A fitted model's guesses for materials that may not exist (not simulated directly):

| formula | method | remark | VBO (NaSbO₃ − KTaO₃) [eV] |
|---|---|---|---|
| NaSbO3/KTaO3 on NdGaO3(001) | an ML model of a dielectric-dependent hybrid + spin-orbit coupling | this method failed a lab check | -0.62 |